ML estimates for known or invented materials (not first-principles results)

Calculations on the N_Se defect in YPSe₃O (P1̄, triclinic) with ML-r2SCAN+rVV10 with HSE06 band edges (remark: further charges may be stable) yield a transition level above valence band (0/-1) of 0.70 eV.

With ML-r2SCAN meta-GGA, we obtain for Zr₆MnAu₂ (P6̄2m, hexagonal) a plasma frequency of 2.73 eV.

With ML-r2SCAN with HSE06 band edges, we obtain for the P_Si defect in Ga₂Si₂O₇ (P2₁/c, monoclinic) (Δμ at the growth limit of lowest defect ΔHf) (remark: further charges may be stable) a formation energy with Fermi level in mid gap of -0.45 eV.

With ML-r2SCAN meta-GGA, we obtain for a CuZn contact on Si(100), with segregated In an interface energy of 1.05 J/m².

Calculations on Mg2Al4Ga6Co9Ir3 (P63/mmc) with ML-r2SCAN meta-GGA yield a plasma frequency of 2.20 eV.

Calculations on MgAl₂SiSb₄ (Pc, monoclinic) with ML-r2SCAN meta-GGA yield an estimated band gap of 1.10 eV.

With ML-HSE06 hybrid DFT, we obtain for the (21̄1̄1) Co₂Ga₃O₈ surface (P31m, trigonal) (from the bulk band edges) an ionization energy of 7.85 eV.

Calculations on Ru in dilute solid solution in bcc chromium with ML-r2SCAN meta-GGA yield a heat of solution from its element of 0.41 eV.

With ML-r2SCAN with HSE06 band edges, we obtain for YSn3 on diamond(110) (remark: this method failed a lab check) an electron barrier of 4.15 eV.

Calculations on the (0001) surface of Ta4C2SbP (P-6m2) with ML-r2SCAN meta-GGA yield a surface energy of 1.11 J/m2.

Calculations on the (101̄0) face of PbSnO₃ (lead metastannate) (P6₃mc, hexagonal) with ML-r2SCAN meta-GGA yield a surface energy of 0.59 J/m2.

Calculations on Sr₃GeS₄ (Pmn2₁, orthorhombic) with ML-r2SCAN+rVV10 yield an estimated band gap of 2.33 eV.